Machine-learning estimates, not calculations

Formula; Theory; Remark; Result
D019 Ti3Al(20-21)/trigonal Ta2C(0001) stack; ML-estimated r²SCAN+rVV10; -; interface separation energy 4.95 J/m2
cubic SrTiO3(100)/scheelite-type SrZnF4(001) stack; ML-estimated r²SCAN+rVV10; -; interface separation energy 1.3 J/m2
orthorhombic BiInO3(010)/rhombohedral B6As(10-11) stack; ML-estimated r²SCAN+rVV10; -; interface separation energy 2.78 J/m2
TaN(10-10) (P-6m2)/cubic Ge(100) stack; ML-estimated r²SCAN+rVV10; this method failed a lab check: work of separation; interface separation energy 1.6 J/m2
zircon-type HfSiO4(110)/orthorhombic SiSe2(100) stack; ML-estimated r²SCAN+rVV10; -; interface separation energy 0.17 J/m2
P63/mcm Sc5Si3(10-10) on Fm-3m Yb(100); ML-estimated r²SCAN+rVV10; -; interface separation energy 2.06 J/m2
Pm-3m YbIn(111) on F-43m SiC(110); ML-estimated r²SCAN+rVV10; this method failed a lab check: work of separation; interface separation energy 2.37 J/m2
body-centered cubic Li(110)/MAX-phase Ti2GaN(10-11) stack; ML-estimated r²SCAN+rVV10; -; interface separation energy 1.77 J/m2
tetragonal Pd4Se(001)/rhombohedral Ni3Se2(10-11) stack; ML-estimated r²SCAN+rVV10; -; interface separation energy 2.03 J/m2
Cr(110) on VSi2(11−21); ML-estimated r²SCAN+rVV10; this method has passed no lab check, and failed one on pairs that react; work of interfacial separation per unit area 4.19 J/m2
Ag(001) on TaN-terminated tungsten carbide-structured TaN(10−11); ML-estimated r²SCAN+rVV10; this method has passed no lab check, and failed one on pairs that react; work of interfacial separation per unit area 2.03 J/m2
face-centered cubic Au(111)/rhombohedral LaAlO3(0001) stack; ML-estimated r²SCAN+rVV10; this method failed a lab check: work of separation; interface separation energy 0.71 J/m2
tetragonal Sr2Nb5O9(001)/orthorhombic Ru5Si3(010) stack; ML-estimated r²SCAN+rVV10; -; interface separation energy 1.98 J/m2
Pm-3m Pd3Sn(100) on Im-3m Cs(110); ML-estimated r²SCAN+rVV10; -; interface separation energy 1.23 J/m2
P4/mmm NbIr(100) on P63/mmc Ti(0001); ML-estimated r²SCAN+rVV10; -; interface separation energy 5.7 J/m2
hexagonal LiPd(0001)/pyrite-type PdSb2(100) stack; ML-estimated r²SCAN+rVV10; -; interface separation energy 2.03 J/m2